Machine-learned estimates follow: all values approximate what the named method would give, and none is a calculation or measurement. Some random noise has been added.

Density functional theory with ML-r2SCAN puts the solute segregation energy (energy with the dopant at its preferred interface site less that with it in the semiconductor) for a single Ru interstitial in the interfacial region of a-Al₀.₅Ca₀.₅O₀.₉₁N₀.₂₃/Si₃Ge(001) (remark: an idealized interface; a learned potential made the glass) at -1.07 eV.
Modelling an overlayer of W(110) on cubic perovskite-type SrMoO₃(110) with B impurities at 9.0e14 cm⁻² at the buried interface (remark: not checked against measurements) with ML-r2SCAN, one finds that the work of separation is 1.9 J m-2.
The ML-HSE06 value of the E_bind (positive = bound) for neutral defects for Ru_Si–Y_Si in silicon is 1.85 eV.
The ML-r2SCAN+rVV10 data give the relaxed film-substrate work of separation for an overlayer of Os(0001) on TaN(10-11) (ε-TaN type) with 1.1e15 S atoms per square centimetre at the buried interface (remark: this method has passed no lab check, and failed one on pairs that react) as 2.2 J m-2.
Our ML-r2SCAN estimate of the work of separation (relaxed separated slabs minus the joined interface, per unit area, with the impurity on its preferred side) for Ru(0001) in contact with rock salt-type NbC(001) across an interface containing O at 9.3 atoms per nm² (remark: not checked against measurements) is 1.2 J m-2.
